Estimates for ideal, clean interfaces

cubic Mo₃Al₂C(110)/cubic V₃Sb(110) interface / surrogate r2SCAN+rVV10 / work of separation: 5.45 J/m²